compound	symmetry	system	theory	result
Cs2K2Al10O17	C2/c	-	ML-r²SCAN	hole mass (along c) 5 m_e
C<sub>12</sub>H<sub>8</sub>Ag<sub>2</sub>FeN<sub>8</sub>	C2/c	-	ML-r2SCAN + spin-orbit coupling	valence spin splitting 0.0 meV
Rb-Zn-Bi compound Rb<sub>4</sub>ZnBi<sub>2</sub>	C222<sub>1</sub>	-	ML-r2SCAN+rVV10 and r2SCAN	strongest infrared line 195 cm-1
Y<sub>5</sub>Sc<sub>8</sub>Ga<sub>12</sub>O<sub>30</sub> (yttrium scandium gallium oxide)	P-3m1	-	ML-r²SCAN	density 4.5 g/cm³
Ta<sub>15</sub>V<sub>3</sub>Ru<sub>18</sub>Pt<sub>3</sub>W	Immm	-	ML-r²SCAN	highest plasma frequency 3.7 eV
Na-Sr-Mg-Pd compound Na<sub>14</sub>Sr<sub>16</sub>Mg<sub>9</sub>Pd<sub>9</sub>	P4<sub>2</sub>/m	-	ML-r²SCAN	interband ε2 (1.5 eV) 11
Y-Pt-Zn-Sc compound Y<sub>2</sub>Pt<sub>4</sub>Zn<sub>3</sub>Sc	P-4m2	-	ML-r²SCAN	rms Fermi velocity 4.8 ×10⁵ m/s
potassium hexafluoromanganate(IV) (K<sub>2</sub>MnF<sub>6</sub>)	C2/m	-	ML-r2SCAN+U	distance to the next conduction band of its spin 0.1 eV
Tm<sub>2</sub>GeTe<sub>4</sub>	P4<sub>1</sub>22	evaluated at temperature T = 300 K	ML-r2SCAN+rVV10	median lifetime (heat carriers) 16 ps
barium orthovanadate (01-12) grown on Nb<sub>5</sub>Se<sub>4</sub> (100), fit 3	-	-	ML-r2SCAN+rVV10	shortest distance across 2.1 Å
SrAg2S3	Pmmn	-	ML-r²SCAN	interband ε2 (0.75 eV) 6
silver chromium disulfide (AgCrS<sub>2</sub>)	R3m	evaluated at temperature T = 300 K	ML-r2SCAN+rVV10	lattice thermal conductivity 2.1 W/(m K)
Zr<sub>2</sub>O<sub>2</sub>SeS	P-1	-	ML-r2SCAN + spin-orbit coupling	valence spin splitting coefficient α 0.000 eV Å
Mo-V-Mn-Ni compound MoVMnNi	P4mm	-	ML-r²SCAN	interband ε2 (2 eV) 34
La<sub>2</sub>AlRhO<sub>6</sub> (lanthanum aluminum rhodium oxide)	P2<sub>1</sub>/c	-	ML-r2SCAN shifted to the HSE06 gap	Abbe number 25
Mg<sub>2</sub>V<sub>2</sub>Pb<sub>4</sub>W<sub>2</sub>O<sub>17</sub>	Pc	-	ML-r2SCAN shifted to the HSE06 gap	onset of direct absorption at 10 per μm 4.2 eV